Neural-network predictions for materials that may not exist.

Task: estimate the ML-r²SCAN result for melt-quenched amorphous Ca₇₄Ti₁₉La₇ (remark: a learned potential made the glass).
Answer: formation energy per atom (E_form) 0.19 eV per atom

Q: What does ML-r2SCAN+rVV10 give for glassy Ge₃₉Si₁₂Te₄₉ (remark: a learned potential made the glass)?
A: The formation energy per atom (E_form) is 0.07 eV per atom.

Q: What does ML-r2SCAN with HSE06's shift give for glassy 68GeO₂-16PbO-16TeO₂ (mol%) (remark: a learned potential made the glass; this method failed a lab check)?
A: The estimated E_g (Tauc) is 4.17 eV.

Q: What does ML-GW (G0W0 from HSE06) give for BaSe [No. 216]?
A: The estimated bandgap energy is 4.48 eV.

Q: What does ML-r2SCAN+U, with HSE06's ε∞ give for orthorhombic Ta₂ZnO₆?
A: The static dielectric constant is 36.2.

Q: What does ML-r2SCAN+rVV10 give for POH₃ [No. 136]?
A: The electron effective mass is 0.78 m0.

Q: What does ML-HSE06 give for the (0001) UIn₂Ra₃O₉ surface [No. 164] (from the bulk band edges)?
A: The IP is 5.33 eV.

Q: What does ML-r2SCAN+rVV10 with HSE06 band edges give for LiO(101̄0) on YScO₃(110)?
A: The valence band offset ΔE_v (positive if lower in YScO₃) is 0.21 eV.

Task: estimate the ML-r²SCAN result for Hf5MgSi4 [P6/mmm].
Answer: shear modulus of elasticity 85 GPa

Task: estimate the ML-r2SCAN+rVV10 result for Ag₂O(110) grown on SrTiO₃(100), lattice match 3 (remark: this method failed a lab check).
Answer: W_sep 1.45 J/m^2

Task: estimate the ML-r²SCAN result for the point defect Ni_Al in AlN [No. 186] (remark: further charges may be stable).
Answer: trap level E_t − E_v (0/-) 2.45 eV

Q: What does ML-HSE06 give for the (0001) W₅PbY₆K₂O₂₆ surface [No. 186] (from the bulk band edges)?
A: The IP is 6.13 eV.

Q: What does ML-r2SCAN+rVV10 with HSE06 band edges give for I4/mcm Ta2Ni(211) on C2/m Ga4GeO8(20-1) (remark: this method failed a lab check)?
A: The electron injection barrier is 0.36 eV.

Q: What does ML-r2SCAN with HSE06 band edges give for Er₃Si₅/β-Ga₂O₃(010) (remark: this method failed a lab check; 4f levels left out)?
A: The electron injection barrier is -0.01 eV.

Task: estimate the ML-r2SCAN+rVV10 with HSE06 band edges result for the ZrTe₂/1L-ZrSe₃ contact (remark: this method failed a lab check).
Answer: electron injection barrier 0.45 eV

Q: What does ML-r²SCAN give for Mo3S3Cl [R-3] (remark: without LO-TO splitting)?
A: The highest-frequency Γ mode without LO–TO splitting is 411 cm^-1.

Task: estimate the ML-r2SCAN with HSE06 band edges result for BeCu on 3C-SiC(110) (remark: this method failed a lab check).
Answer: electron injection barrier 0.64 eV

Q: What does ML-r2SCAN+rVV10 with HSE06 band edges give for P21/c SrNb2O6(010) on Fm-3m NaF(100)?
A: The valence band offset ΔE_v (positive if lower in NaF) is 2.11 eV.

Q: What does ML-r2SCAN+rVV10 give for AuAgNaSiTe₄ [No. 146] (remark: without LO-TO splitting)?
A: The highest-frequency Γ mode without LO–TO splitting is 361 cm^-1.

Q: What does ML-HSE06 give for MgTe₃Se₂S [No. 60]?
A: The clamped-ion dielectric permittivity ε(∞) is 12.2.

Task: estimate the ML-r²SCAN result for InCu₂Y₆ [No. 71].
Answer: estimated bandgap energy 0.00 eV

Task: estimate the ML-HSE06 result for Ta₂B₂Pb₅O₁₃ [No. 160] (remark: without LO-TO splitting).
Answer: highest-frequency Γ mode without LO–TO splitting 1225 cm^-1

Task: estimate the ML-r2SCAN+rVV10 result for Pt₃Bi₁₂NiCd₄Ba₄ [No. 63].
Answer: ΔH_f -0.49 eV per atom

Task: estimate the ML-r2SCAN with HSE06 band edges result for PtAl₂/Ge(110) (remark: this method failed a lab check).
Answer: electron injection barrier 0.65 eV